1. Fm-3m NiSi2(110) on R-3 CaSnO3(10-14): ML-r2SCAN+rVV10 with HSE06 band edges (remark: this method failed a lab check) barrier height ΦBn 0.83 eV
2. Ca2Sn2BiAs3 (space group C2): ML-DFT (r2SCAN) isotope-pure κph at T = 300 K, averaged over directions (BTE, r2SCAN) 0.83 W m⁻¹ K⁻¹
3. Ru (space group No. 194), selenium dissolved at low concentration: ML-DFT (r2SCAN) enthalpy of dissolution of the solute from its elemental form 1.92 eV
4. Cd5Cu2Ag3Pd12 (space group P-6): ML-DFT (r2SCAN) enthalpy of formation -0.24 eV per atom
5. LaRh2 (111) (Fd-3m)/TmTl (110) (Pm-3m), lattice match 2: ML-r2SCAN+rVV10 (remark: this method failed a lab check) ideal work of separation (W_sep) 2.53 J/m^2
6. Sr2YAlTe5 (space group Cmc21), (221) surface, from the bulk band edges: ML-DFT (r2SCAN) IP 5.29 eV
7. PbF2 (111) (Fm-3m)/Si (111) (Fd-3m), lattice match 4: ML-r2SCAN+rVV10 (remark: this method failed a lab check) ideal work of separation (W_sep) 1.44 J/m^2
8. interface between Ni (111) and thortveitite-type Y2Si2O7 (110): ML-r2SCAN+rVV10 with HSE06 band edges barrier height ΦBn 2.59 eV
9. AlZnGaCu (space group No. 216): ML-DFT (r2SCAN) bulk modulus 97 GPa
10. BaSb (space group No. 189), V_Ba (q = 0) defect, Ba-rich: ML-r2SCAN+rVV10 defect formation enthalpy ΔHf 4.20 eV
11. a-GaMgOxNy (Ga:Mg = 82:18, O:N = 63:37): ML-DFT (r2SCAN) (remark: a learned potential made the glass) estimated band gap Eg including band-tail states 2.34 eV
12. Zr3Y/SiO2: ML-DFT (r2SCAN) (remark: a learned potential made the glass; this method failed a lab check) effective work function 3.35 eV
13. GaInP2 (space group No. 122), In_i diffusion, ion charge: 3, path: the easiest: ML-HSE06 on a learned potential's paths activation barrier for hopping 0.82 eV
14. Mo(110) on LiYF4(101) (scheelite structure): ML-r2SCAN+rVV10 with HSE06 band edges barrier height ΦBn 3.72 eV
15. largely disordered PbTa/HfSiO4: ML-DFT (r2SCAN) (remark: a learned potential made the glass; this method failed a lab check) effective work function 4.33 eV
16. a-Al0.61Hf0.32Ge0.07O1.695: ML-r2SCAN with HSE06's shift (remark: a learned potential made the glass; this method failed a lab check) estimated Tauc gap 5.62 eV
17. SrSnO3–Ca0.5Pb0.5SnO3 heterointerface grown on LSAT(001): an ML model of a dielectric-dependent hybrid with spin–orbit coupling (remark: this method failed a lab check) ΔEc (Ca0.5Pb0.5SnO3 relative to SrSnO3) 0.30 eV
18. Y16BiMg15O48 (space group No. 2): ML-DFT (PBEsol) modulus of elasticity in shear 70 GPa
19. Y2SiS(001) surface (space group No. 63): ML-DFT (r2SCAN) surface energy σ 0.97 J/m^2
20. bilayer InSiSe3: ML-r2SCAN+rVV10 (remark: this method failed a lab check) work of adhesion (Wad) 0.251 J/m^2
21. face-centered cubic Hf, aluminum dissolved at low concentration: ML-DFT (r2SCAN) enthalpy of dissolution of the solute from its elemental form -0.59 eV
22. interface between Cu (111) and ZrO2 (−111) (baddeleyite type): ML-r2SCAN+rVV10 with HSE06 band edges barrier height ΦBn 1.55 eV
23. K2WBr6 (space group Fm-3m): ML-r2SCAN+U+rVV10 bulk modulus 17.1 GPa
24. In2AsP (110) covered by BaSi6: ML-r2SCAN with HSE06 band edges (remark: this method failed a lab check) barrier height ΦBn -0.18 eV